Estimates, from a fitted model

# ML-estimated index of refraction; ML-estimated isotropic shear modulus [GPa]; ML-estimated static dielectric constant ε_s; ML-estimated fundamental band gap [eV]
Ba3Ga2WO9 (P-3m1, trigonal) = 2.10 67 22.2 3.46
Imma CsBiSiO4 = 1.87 26.0 13.9 3.79
Ca3Al2(MnO4)3 = 2.17 96 13.8 2.01
KLiSnF6 = 1.38 17.0 5.8 7.51
Ca2La3Sm3In4O17 = 2.04 64 23.3 4.30
Li2Mg1.3Mn0.7ZnSi2 = 4.02 51 20.2 0.64
K2PdICl3 = 1.76 7.5 5.5 1.61
Cd0.37OPd0.63 = 3.08 41.3 15.4 1.00
(NH4)2Mg2(SO4)3 = 1.56 23.9 5.8 7.25
P2MgS2O14H12 = 1.52 18.9 5.6 7.16
KBe2FeO3F2 = 1.64 35.1 7.8 2.85
Ba0.47Ca0.53ZrO3 = 2.05 93 44.8 5.18
N2Cl12ZnBr4O2 (P4_2/mnm, tetragonal) = 1.90 4.12 4.61 2.44
TiMgSe3 = 3.42 27.6 31.8 0.69
Na3In3Si2Ge6O22 = 1.74 45.6 9.3 4.58
Lu2Fe2PbSe2S6 = 3.10 24.6 20.2 0.82
CuCr0.97Mg0.03S2 = 3.48 37.8 16.3 1.10
K2CdIrBr2Cl6 = 1.80 6.7 6.1 1.97
CaSn(FeO3)2 = 2.24 82 19.9 1.94
BaGeTi3O9 = 2.13 59 29.0 3.38
Hf3Ni3Al2O12 = 2.02 97 13.0 3.74
CaIF = 1.85 15.1 8.3 6.21
Rb2Zn3Te4O12 = 1.84 15.9 8.9 4.02
Mg7Sn3O12F2 = 1.79 79 10.3 4.91